Estimates from a network trained on simulations for real and hypothetical materials (not calculations).

## glassy Ge0.55Al0.45O1.775
ML-r²SCAN+rVV10 results
remark: a learned potential made the glass
density: 3.8 g/cm³

## glassy Ge15Sb12Se73
ML-r²SCAN+rVV10 results
remark: a learned potential made the glass
density: 4.5 g/cm³

## amorphous Si59Hf30Se6Pb5 oxide
ML-r²SCAN+rVV10 results
remark: a learned potential made the glass
density: 4.5 g/cm³

## glassy Zr0.46Al0.28La0.26O1.73
ML-r²SCAN+rVV10 results
remark: a learned potential made the glass
density: 5.2 g/cm³